BaCuAl2Ge (space group I4mm, #107) by ML-r2SCAN => plasma energy 3.84 eV
ScMn3Rh4 (space group Fmm2, #42) by ML-r2SCAN => plasma energy 3.07 eV
La3Ge5 (space group Fdd2, #43) by ML-r2SCAN => plasma energy 2.09 eV
La2GaSn2 (space group C2/m, #12) by ML-r2SCAN => plasma energy 1.58 eV
ScTi2Zn9 (space group R-3m, #166) by ML-r2SCAN => plasma energy 3.50 eV
CaMgSi5P2 (space group P4mm, #99) by ML-r2SCAN => plasma energy 3.12 eV
Zr5PdSb3 (space group P6_3/mcm, #193) by ML-r2SCAN => plasma energy 2.79 eV
Ti2Mo2C3 (space group R-3m) by ML-r2SCAN => plasma energy 4.38 eV
BaPt2SnBi (space group P21/m) by ML-r2SCAN => plasma energy 3.88 eV
CuGa2Al6 (space group P-62m, #189) by ML-r2SCAN => plasma energy 7.71 eV
Zr3Ni14Pd7 (space group Fm-3m) by ML-r2SCAN => plasma energy 2.67 eV
Sr4Ca12Al9Zn4Au3 (space group P312, #149) by ML-r2SCAN => plasma energy 2.12 eV